Machine-learning estimates for real and hypothetical materials (not first-principles results).

Compound; Symmetry; Theory; Result
SrIr2InSb; P4/nmm; ML-r2SCAN meta-GGA; resistivity times mean free path along best axis 16.5 ×10⁻¹⁶ Ω m²
Ag16Bi2S2Se3Te6; P1, #1; ML-r²SCAN+rVV10 and r²SCAN; largest harvesting figure 1.08 GPa